Approximate values from a learned model for real and hypothetical materials (not first-principles results)

KP (P3221) was studied in ML-HSE06+D3, where its estimated band gap equals 1.65 eV.
MnSn4 (C2/c) was studied in ML-HSE06, where its estimated band gap equals 0.00 eV.
Within ML-HSE06, KNiGdWO$_6$ (F-43m, No. 216) is found to have an estimated band gap of 4.27 eV.
Be$_2$Al$_3$Zn$_4$Ag$_3$Te$_{12}$ (C2, No. 5) was studied in an ML model of an optimally tuned hybrid with spin-orbit coupling, where its estimated band gap equals 2.39 eV.
Within an ML model of an optimally tuned hybrid with spin-orbit coupling, ZnCuAgTe2 (P4/nmm) is found to have an estimated band gap of 0.62 eV.
Within ML-HSE06, Na$_{24}$Te$_3$WO$_{32}$ (Cmmm, No. 65) is found to have an estimated band gap of 3.28 eV.
Within ML-DD-r2SCANH, NdHoSiGeO$_7$ (Fd-3m, No. 227) (remark: 4f levels left out) is found to have an estimated band gap of 6.98 eV.
Tl$_3$CeY$_2$S$_6$ (C2/m, No. 12) was studied in ML-HSE06, where its estimated band gap equals 2.60 eV.
Within ML-GW (G0W0@r2SCAN), NaSbO$_2$(OH)$_2$ (P-1, No. 2) is found to have an estimated band gap of 5.88 eV.
Within ML-HSE06, Sc$_5$Sn$_3$P (P6$_3$/mcm, No. 193) is found to have an estimated band gap of 0.00 eV.
Within ML-HSE06, PdAsP (Pmn2$_1$, No. 31) is found to have an estimated band gap of 0.00 eV.
BaLaV$_2$O$_3$N$_3$ (R3, No. 146) was studied in ML-HSE06, where its estimated band gap equals 2.25 eV.